# Output of a DFT surrogate for real and hypothetical materials (not calculations)

monolayer arsenene on Zn(10-10) by ML-r2SCAN+rVV10 -> unrelaxed work of separation 0.41 J/m²
VS2/1L PdSe2 junction by ML-r2SCAN+rVV10 -> unrelaxed work of separation 0.30 J/m²